Estimates for ideal, clean interfaces

RuAl(100) (Pm3̄m)/TiSe₂(0001) (P3̄m1) interface
functional: surrogate r2SCAN+rVV10
interface separation energy: 2.5 J/m2

LaGa₂(101̄1) (P6/mmm)/TiGe₂(111) (Fddd) interface
functional: surrogate r2SCAN+rVV10
interface separation energy: 1.9 J/m2

CoSn₂(100) (I4/mcm)/AlP(110) (F4̄3m) interface
functional: surrogate r2SCAN+rVV10
remark: this method failed a lab check: work of separation
interface separation energy: 0.8 J/m2

CuSe₂(010) (Pnnm)/W(110) (Pm3̄n) interface
functional: surrogate r2SCAN+rVV10
interface separation energy: 3.7 J/m2